Estimated by a model fitted to DFT

* 3C-SiC in F-43m, nearest-neighbour pair of the O interstitial and the Cr interstitial: surrogate HSE06 fixed-charge binding energy (q = 0) 0.94 eV
* β-Si3N4 in P63/m, Ge on the Si site paired with P replacing a Si atom: ML-estimated HSE06 charge-neutral pair binding energy 0.17 eV